Estimated by a model fitted to DFT

ZnSiO3(100) [C2/c] on a BaCO3(100) [Pnma] substrate was studied in estimated r²SCAN+rVV10, where its interfacial work of separation equals 0.98 J m⁻².
Si3Ge(110) [P-4m2] [diamond structure (100)] on a CaGeN2(001) [I-42d] substrate was studied in estimated r²SCAN+rVV10, where its interfacial work of separation equals 2.74 J m⁻².
Cu2HgSiTe4(110) [I-42m] on a BaCu4S3(021) [Cmcm] substrate was studied in estimated r²SCAN+rVV10, where its interfacial work of separation equals 0.65 J m⁻².
IrGe(001) [Pnma] on a BiVO4(010) [C2/c] substrate was studied in estimated r²SCAN+rVV10 (remark: this method failed a lab check: work of separation), where its interfacial work of separation equals 1.17 J m⁻².